Ca$_3$Fe$_4$SnSr$_2$ [I4/mmm] was studied in ML-r2SCAN, where its resistivity ρ at 300 K equals 80 micro-ohm cm.
Within ML-r2SCAN, Hf2Pd3Pt3 [Pmmm] is found to have a resistivity ρ at 300 K of 14.8 micro-ohm cm.
Bi$_7$InSr$_2$Tl$_7$ [I4/mmm] was studied in ML-PBEsol + SOC, where its resistivity ρ at 300 K equals 107 micro-ohm cm.
Within ML-r2SCAN, InRh$_2$U$_2$ [P4/mbm] is found to have a resistivity ρ at 300 K of 123 micro-ohm cm.
Within ML-PBEsol + SOC, BaPt$_3$ [Pm-3m] is found to have a resistivity ρ at 300 K of 32.7 micro-ohm cm.
Ag$_8$Ca$_2$CuIn [P-3m1] was studied in ML-r2SCAN, where its resistivity ρ at 300 K equals 12.6 micro-ohm cm.
Within ML-PBEsol + SOC, CaAu4Bi4 [I4/m] is found to have a resistivity ρ at 300 K of 59 micro-ohm cm.
As$_2$BaFeNi [I-4m2] was studied in ML-PBEsol, where its resistivity ρ at 300 K equals 79 micro-ohm cm.
Within ML-r2SCAN, La$_6$MnPdRu$_2$Zn$_7$ [Pm] is found to have a resistivity ρ at 300 K of 139 micro-ohm cm.
Bi$_2$C$_3$N$_3$Pd$_{10}$ [I4] was studied in ML-r2SCAN, where its resistivity ρ at 300 K equals 50 micro-ohm cm.
Hf2Sc2Mn3Cd3Si2 [Pmc21] was studied in ML-r2SCAN, where its resistivity ρ at 300 K equals 111 micro-ohm cm.
C$_3$Sc$_2$Ta$_2$ [C2/m] was studied in ML-r2SCAN, where its resistivity ρ at 300 K equals 27.4 micro-ohm cm.
Within ML-r2SCAN, CoGe$_2$PdScZr [Pnma] is found to have a resistivity ρ at 300 K of 73 micro-ohm cm.
Within ML-r2SCAN, CaCo$_3$Cu$_5$La$_3$Pt$_6$ [P-6m2] is found to have a resistivity ρ at 300 K of 37.4 micro-ohm cm.
Within ML-r2SCAN, Bi$_5$Cu$_6$S [C2/m] is found to have a resistivity ρ at 300 K of 35.0 micro-ohm cm.
CaPPd$_5$ [P4/mmm] was studied in ML-r2SCAN, where its resistivity ρ at 300 K equals 11.5 micro-ohm cm.